Machine-learning estimates:

(111)-oriented AgNi₃ surface [Pm3̄m]
functional: ML-DFT (r2SCAN)
WF: 4.68 eV

ScIn(SbO4)2 [C2/m], (112) surface
functional: ML-DFT (r2SCAN)
IP: 7.51 eV

CoIrAl2 [Fm-3m]
functional: ML-DFT (r2SCAN)
estimated bandgap: 0.00 eV

non-crystalline Si–Zr–Al–O (15 at.% Si, 14.3 at.% Zr, 4.8 at.% Al and 65.9 at.% O)
functional: ML-r²SCAN+rVV10
remark: a learned potential made the glass
ΔE_form: -3.26 eV atom⁻¹

WIr3 on Ga2AsP(110)
functional: ML-r²SCAN with HSE06 band edges
remark: this method failed a lab check
n-type Schottky barrier height: 0.90 eV

Ti (0001)/CaS (100) contact
functional: ML-r²SCAN+rVV10 with HSE06 band edges
remark: this method failed a lab check
n-type Schottky barrier height: 0.16 eV

(001)-oriented LiSnInSi₂ surface [P2/m]
functional: ML-r²SCAN+rVV10
WF: 3.94 eV

a-CoCrSi (atomic ratio Co:Cr:Si = 56:18:26)
functional: ML-DFT (r2SCAN)
remark: a learned potential made the glass; the modulus is about 15% above a fully relaxed glass's
Young's modulus: 178 GPa